Machine-learning estimates, not calculations

At the surrogate r²SCAN+rVV10 level, I4/mmm Sr4As2O(101) with a P2_1/m TiS3(001) overlayer shows a work of separation of 0.69 J/m².

According to surrogate r²SCAN+rVV10, R-3 CaSnF6(01-12) with a R-3m PtTe(0001) overlayer (remark: this method failed a lab check: work of separation) has a work of separation of 0.16 J/m².

According to surrogate r²SCAN+rVV10, I4/mcm CuAl2(101) with a P6/mmm VB2(10-12) overlayer has a work of separation of 3.2 J/m².

At the surrogate r²SCAN+rVV10 level, I-4 Zr3Te(100) with a C2/m Pt3Si(10-1) overlayer shows a work of separation of 4.05 J/m².

At the surrogate r²SCAN+rVV10 level, F-43m AlP(110) with a C2/c MgGeO3(110) overlayer shows a work of separation of 0.72 J/m².

At the surrogate r²SCAN+rVV10 level, Pbcn Rh2O3(100) with a Fm-3m Cu(100) overlayer (remark: this method failed a lab check: work of separation) shows a work of separation of 2.46 J/m².

At the surrogate r²SCAN+rVV10 level, Fm-3m KCl(100) on Pm-3m CsBr(110) shows a work of separation of 0.23 J/m².

At the surrogate r²SCAN+rVV10 level, P6_3/mmc Ti2GaN(0001) with a Fd-3m HfW2(110) overlayer shows a work of separation of 4.58 J/m².

At the surrogate r²SCAN+rVV10 level, Fm-3m KCl(100) with a Pnnm In4Te3(010) overlayer shows a work of separation of 0.16 J/m².

According to surrogate r²SCAN+rVV10, Pnnm Ti2Se(010) with a Pm-3m LaPd3(110) overlayer has a work of separation of 2.96 J/m².

At the surrogate r²SCAN+rVV10 level, Im-3m Li(110) on Pm-3m RuAl(111) shows a work of separation of 2.89 J/m².

According to surrogate r²SCAN+rVV10, I-42d MgGeP2(101) with a Cmcm SrSn(010) overlayer (remark: this method failed a lab check: work of separation) has a work of separation of 1.22 J/m².

According to surrogate r²SCAN+rVV10, P6/mmm La10Si8O3(10-10) with an I4/mmm NbGa3(101) overlayer has a work of separation of 2.44 J/m².

According to surrogate r²SCAN+rVV10, P-3m1 PtSe2(0001) with a P6_3/mmc Zr(10-10) overlayer has a work of separation of 2.41 J/m².

According to surrogate r²SCAN+rVV10, Pnma PtSi(101) with a P6_3/mcm Zr5Si3(10-10) overlayer has a work of separation of 3.8 J/m².

At the surrogate r²SCAN+rVV10 level, R-3 ZnTiO3(10-14) with a Cmc2_1 Gd3GaO6(110) overlayer shows a work of separation of 1.4 J/m².

According to surrogate r²SCAN+rVV10, the TiN(001)/Ca-terminated CaTiO3(010) interface (remark: this method failed a lab check: a work of adhesion's change between two substrates) has a work of separation of 0.95 J/m².

At the surrogate r²SCAN+rVV10 level, P-6m2 WN(0001) with a Fd-3m LaPt2(111) overlayer shows a work of separation of 4.81 J/m².

According to surrogate r²SCAN+rVV10, Pnma Sr2Si(010) with a Fm-3m Pd(111) overlayer (remark: this method failed a lab check: work of separation) has a work of separation of 3.17 J/m².

According to surrogate r²SCAN+rVV10, the Cu3Au(111)/SrO(110) interface (remark: this method failed a lab check: a work of adhesion's change between two substrates) has a work of separation of 1.25 J/m².

At the surrogate r²SCAN+rVV10 level, I41/a CaWO4(001) on Fm-3m MgSe(100) shows a work of separation of 1.09 J/m².

According to surrogate r²SCAN+rVV10, I4_1/amd CaCrO4(101) with a P-3m1 MgBe2N2(10-11) overlayer has a work of separation of 1.23 J/m².

According to surrogate r²SCAN+rVV10, P6/mmm YB2(10-11) on R-3m As(0001) has a work of separation of 1.41 J/m².

According to surrogate r²SCAN+rVV10, Fm-3m Pt(110) with a P6/mmm NbB2(10-11) overlayer has a work of separation of 4.16 J/m².

At the surrogate r²SCAN+rVV10 level, I-42d ZnGeAs2(100) with a Pm-3m ScRh3(100) overlayer (remark: this method failed a lab check: work of separation) shows a work of separation of 3.16 J/m².

According to surrogate r²SCAN+rVV10, Pbca ZnAs(100) with a Fm-3m LaSb(100) overlayer (remark: this method failed a lab check: work of separation) has a work of separation of 0.71 J/m².

According to surrogate r²SCAN+rVV10, Pm-3m SrTiO3(110) with a P6_3/mmc Ti2GaN(0001) overlayer (remark: this method failed a lab check: work of separation) has a work of separation of 2.85 J/m².

According to surrogate r²SCAN+rVV10, Pmmn TaNi3(100) with a Fm-3m Al(111) overlayer has a work of separation of 3.88 J/m².

At the surrogate r²SCAN+rVV10 level, R-3m CdCN2(01-12) with a P6_3/mmc ZrNi3(0001) overlayer (remark: this method failed a lab check: work of separation) shows a work of separation of 1.47 J/m².

At the surrogate r²SCAN+rVV10 level, Fm-3m Cu(100) on Pm-3m ScRh3(100) shows a work of separation of 4.06 J/m².

At the surrogate r²SCAN+rVV10 level, I-42d CdSnAs2(110) with a R-3c AlF3(11-20) overlayer shows a work of separation of 0.37 J/m².

At the surrogate r²SCAN+rVV10 level, Pm-3m ScAl3(110) with an I4/mmm Pt2Si(101) overlayer shows a work of separation of 3.37 J/m².